A fitted model's guesses

compound & symmetry & system & method & remark & result \\
\hline
rhombohedral Cs2RbSe3O6F3 & R3m, #160 & H interstitial & ML-HSE06 & further charges may be stable & transition level above valence band (0/-1) 3.1 eV \\
YGe–β-Ga2O3(100) interface & - & - & ML-r²SCAN with HSE06 band edges & this method failed a lab check & electron barrier 0.1 eV \\
amorphous Si–Sr–O–N (30.5 at.% Si, 7.2 at.% Sr, 50.5 at.% O and 11.8 at.% N) & - & - & ML-r²SCAN+rVV10 & a learned potential made the glass & density 2.9 g/cm³ \\
MnRhVSe4 & Cm & - & ML-r2SCAN & - & formation energy -0.8 eV per atom \\
monoclinic ScAs3O9 & Cc, #9 & Zr incorporated on the Sc sublattice & ML-r²SCAN with HSE06 band edges & further charges may be stable & transition level above valence band (+1/0) 4.3 eV \\
monoclinic Cu2AlZn (1 0 0) & P2_1/m, #11 & - & ML-r2SCAN & - & surface energy 1.2 J/m² \\
Ba0.5Pb0.5TiO3/SrSn0.5Ti0.5O3 on KTa0.25Sb0.75O3(001) & - & - & an ML model of a dielectric-dependent hybrid+SOC & this method failed a lab check & electron barrier from the first layer into the second 1.5 eV \\
tetragonal AgMg2YSe4 & I-42m, #121 & Ag diffusing interstitially, ion charge: 1, path: the easiest & ML-r²SCAN+rVV10 on a learned potential's paths & - & migration barrier 0.2 eV \\
CoAlAg2Te6 & R3 & - & ML-r²SCAN+rVV10 & - & bulk modulus 59 GPa \\
orthorhombic LaPdIn2 & Cmcm, #63 & indium–palladium anti-site defect pair, charge: 0 & ML-r2SCAN & - & energy to exchange two nearby atoms 0.8 eV \\
crystalline Pt3Ru on a-ZrO2 & - & - & ML-r2SCAN & a learned potential made the glass; this method failed a lab check & effective work function 5.1 eV \\
Au(111)/Si-terminated La2SiO5(010) & - & - & ML-r²SCAN+rVV10 with HSE06 band edges & - & electron barrier 3.2 eV \\
tetragonal BaHgSn2As4 (2 1 1) & I-4, #82 & - & ML-r²SCAN+rVV10 & - & surface energy 0.6 J/m² \\
In17Ac6SbO36 & P1 & - & ML-r2SCAN & - & formation energy -2.2 eV per atom \\
monoclinic Pb4SiS6 & Cc, #9 & - & ML-HSE06 & - & estimated band gap 2.4 eV \\
orthorhombic Zn3Ir4Ge4 (1 1 4) & Immm, #71 & - & an ML model of the study of adsorption in HSE06+D4 (starting from r²SCAN's structures) & - & adsorption energy of COOH by HSE06+D4 -1.5 eV \\